Machine-learning estimates, not calculations

cubic Fe(110) grown on orthorhombic SrNbO3(100) by surrogate r2SCAN+rVV10 => work of separation 2.9 J/m2